compound & space group & system & functional & remark & result \\
\hline
Al0.625Ga0.375N/ZnO interface, pseudomorphic on ZnO(10−10) & - & - & ML-HSE06 with spin–orbit coupling & this method failed a lab check & CBO (second layer − the first layer) -0.93 eV \\
K7NaNi4O8 & Pbcn & Ni and K on each other's sites, charge: 0 & ML-r2SCAN meta-GGA & - & antisite pair formation energy (nearby sites) 2.12 eV \\
SrIr2W3N6O9 & Pc & - & ML-r2SCAN meta-GGA & - & electron effective mass m* 1.49 mₑ \\
Pm-3m BaZrO3 (100)/P21/m V2O5 (001) interface & - & - & ML-r²SCAN+rVV10 with HSE06 band edges & - & VBO (film − the substrate) 1.74 eV \\
Mg3Mn9Sr & C2/m & - & ML-r2SCAN meta-GGA & - & formation enthalpy 0.09 eV/atom \\
HfMo2/Ga2AsSb (001) stack & - & - & ML-r2SCAN meta-GGA & - & interface energy E_int 0.42 J m⁻² \\
LuZn12InPt9 & P1 & - & ML-r2SCAN meta-GGA & - & bare plasma frequency ωpl 4.13 eV \\
amorphous Ta/Al-doped SiO2 (17 cation % Ta and 6 cation % Al) & - & - & ML-r²SCAN+rVV10 & a learned potential made the glass & mass density 3.15 g/cm3 \\
Al3Mo in contact with SiO2 & - & - & ML-r2SCAN meta-GGA & a learned potential made the glass; this method failed a lab check & effective metal work function 4.00 eV \\
amorphous Ge56Al44 oxide & - & - & ML-r2SCAN meta-GGA & a learned potential made the glass & static k value 7.8 \\
Fm-3m Al (111)/P212121 ZnO2H2 (001) contact & - & - & ML-r²SCAN+rVV10 with HSE06 band edges & this method failed a lab check & electron Schottky barrier 0.82 eV \\
amorphous germanium-arsenic-selenium (16 at.% Ge, 48 at.% As and 36 at.% Se) & - & - & ML-r²SCAN+D3 & a learned potential made the glass & formation energy per atom (ΔEf) -0.01 eV/atom \\
Pnma Ni2Si (001)/Pmc21 InGaN2 (010) [wurtzite (10-10)] contact & - & - & ML-r²SCAN+rVV10 with HSE06 band edges & this method failed a lab check & electron Schottky barrier -0.01 eV \\
B0.7Hf0.3O1.65/Ge insulator-semiconductor interface & - & - & ML-r²SCAN with hybrid band edges & a learned potential made the glass; this method failed a lab check & electron tunneling barrier 3.83 eV \\
LaRh2SiZn & P4/nmm & - & ML-r2SCAN meta-GGA & - & shear elastic modulus 47.2 GPa \\
Ag2AlBO4 & Pca21 & B vacancy, in the growth that favours it most & ML-r²SCAN with HSE06 band edges & further charges may be stable & formation energy for EF in the middle of the band gap 3.88 eV \\
Au7Zn6Zr2 & I4/mcm & - & ML-r2SCAN meta-GGA & - & predicted band gap 0.00 eV \\
Ba0.5Ca0.5TiO3/LaScO3 interface, pseudomorphic on SrHf0.5Sn0.5O3(001) & - & - & an ML model of a dielectric-dependent hybrid with spin–orbit coupling & this method failed a lab check & VBO (first layer − the second layer) 0.32 eV \\
Hf2TaAu3 & Immm & - & ML-r2SCAN meta-GGA & - & predicted band gap 0.00 eV \\
In0.4375Al0.5625As/GaAs0.5625P0.4375 interface, pseudomorphic on Ge(110) & - & - & ML-HSE06 with spin–orbit coupling & this method failed a lab check & VBO (first layer − the second layer) 0.05 eV \\
O12P4V & P21 & - & ML-HSE06 hybrid DFT & - & predicted band gap 2.80 eV \\
CrSi3Ta4 & P-1 & - & ML-r2SCAN meta-GGA & - & predicted band gap 0.00 eV \\
B6Co2PdSnTi4 & Pm & (011) facet & ML-r2SCAN meta-GGA & - & WF 4.25 eV \\
K2Ca2RuNb3O12 & I4/mmm & - & ML-r²SCAN+U & - & predicted band gap 0.00 eV \\